Machine-learning estimates, not calculations

- ZnSe(100) (F-43m) with an Au(100) (Fm-3m) overlayer: ML-r2SCAN+rVV10 (remark: this method failed a lab check: work of separation) work per unit area to separate the interface into two free surfaces 1.06 J m⁻²
- Fm-3m Al(110) on I4/m Zr5Te4(100): ML-r2SCAN+rVV10 work per unit area to separate the interface into two free surfaces 0.74 J m⁻²
- Ca3WO6(010) (P21/c) with a LaFeO3(100) (Pnma) overlayer: ML-r2SCAN+rVV10 work per unit area to separate the interface into two free surfaces 2.72 J m⁻²
- W(110)/NaCl(110) (rock salt structure) interface: ML-r2SCAN+rVV10 (remark: this method failed a lab check: a work of adhesion's change between two substrates) reversible work per unit area to separate the interface into two free surfaces 0.64 J m⁻²
- LaCu2(0001) (P6/mmm) with an Ag(100) (Fm-3m) overlayer: ML-r2SCAN+rVV10 work per unit area to separate the interface into two free surfaces 2.19 J m⁻²
- BaAgP(10-10) (P63/mmc) with a PtGe2(101) (Pnnm) overlayer: ML-r2SCAN+rVV10 (remark: this method failed a lab check: work of separation) work per unit area to separate the interface into two free surfaces 1.09 J m⁻²
- Y2Ge2O7(001) (P43212) with an Ag2BaSnS4(001) (I222) overlayer: ML-r2SCAN+rVV10 work per unit area to separate the interface into two free surfaces 0.65 J m⁻²
- Cu(100) (Fm-3m) with a NbGa3(101) (I4/mmm) overlayer: ML-r2SCAN+rVV10 work per unit area to separate the interface into two free surfaces 2.99 J m⁻²
- Pnma InSbS3(001) on Fm-3m LaN(100): ML-r2SCAN+rVV10 work per unit area to separate the interface into two free surfaces 0.75 J m⁻²
- NiAl(110)/Sr-ended SrMoO3(001) (cubic perovskite structure) interface: ML-r2SCAN+rVV10 (remark: this method has passed no lab check, and failed one on pairs that react) reversible work per unit area to separate the interface into two free surfaces 1.21 J m⁻²
- ZnAl2Te4(100) (I-4) with a NbRuSb(100) (F-43m) overlayer: ML-r2SCAN+rVV10 work per unit area to separate the interface into two free surfaces 1.22 J m⁻²
- Hf5Te4(110) (I4/m) with a MoSi2(101) (I4/mmm) overlayer: ML-r2SCAN+rVV10 work per unit area to separate the interface into two free surfaces 1.61 J m⁻²
- Ir(001) on Na2O(110) (antifluorite structure): ML-r2SCAN+rVV10 (remark: this method failed a lab check: a work of adhesion's change between two substrates) reversible work per unit area to separate the interface into two free surfaces 1.72 J m⁻²
- Ru(0001)/HfSi2(111) (C49 structure) interface: ML-r2SCAN+rVV10 (remark: this method has passed no lab check, and failed one on pairs that react) reversible work per unit area to separate the interface into two free surfaces 4.78 J m⁻²
- Pmmn RuB2(110) on P4mm BaTiO3(110): ML-r2SCAN+rVV10 (remark: this method failed a lab check: work of separation) work per unit area to separate the interface into two free surfaces 1.98 J m⁻²
- SrSn(001) (Cmcm) with a Cr2AlC(0001) (P63/mmc) overlayer: ML-r2SCAN+rVV10 work per unit area to separate the interface into two free surfaces 2.22 J m⁻²
- ZrO2(100) (P42/nmc) with a Cr3C(010) (Pnma) overlayer: ML-r2SCAN+rVV10 (remark: this method failed a lab check: work of separation) work per unit area to separate the interface into two free surfaces 2.71 J m⁻²
- Ti(0001)/NbB(010) (CrB structure) interface: ML-r2SCAN+rVV10 (remark: this method has passed no lab check, and failed one on pairs that react) reversible work per unit area to separate the interface into two free surfaces 4.64 J m⁻²
- PdTe2(0001) (P-3m1) with a LaGa2(10-11) (P6/mmm) overlayer: ML-r2SCAN+rVV10 work per unit area to separate the interface into two free surfaces 1.41 J m⁻²
- Mo(110) (Im-3m) with a TaNi2(110) (I4/mmm) overlayer: ML-r2SCAN+rVV10 work per unit area to separate the interface into two free surfaces 5.11 J m⁻²
- PbSe(111) (Fm-3m) with a PdCoO2(0001) (R-3m) overlayer: ML-r2SCAN+rVV10 (remark: this method failed a lab check: work of separation) work per unit area to separate the interface into two free surfaces 2.2 J m⁻²
- SrF2(111) (Fm-3m) with a ZrNi3(0001) (P63/mmc) overlayer: ML-r2SCAN+rVV10 (remark: this method failed a lab check: work of separation) work per unit area to separate the interface into two free surfaces 0.75 J m⁻²
- Pm-3m HoRh(100) on P-31m CaSb2O6(11-20): ML-r2SCAN+rVV10 (remark: this method failed a lab check: work of separation) work per unit area to separate the interface into two free surfaces 4.08 J m⁻²
- K2Te(110) (Fm-3m) with an AlF3(10-14) (R-3c) overlayer: ML-r2SCAN+rVV10 work per unit area to separate the interface into two free surfaces 0.55 J m⁻²